Surrogate-model predictions

Task: estimate the surrogate r2SCAN result for interstitial As diffusion in HfO2 in P21/c (monoclinic, charge +5).
Answer: migration barrier 2.84 eV

Q: What does estimated HSE06 give for a nearest-neighbor pair of Y in place of one Ga atom and Cd replacing a Ga atom in α-GaN (remark: shallow levels aren't counted)?
A: The charge transition level (0/-1) below the conduction band minimum is 2.7 eV.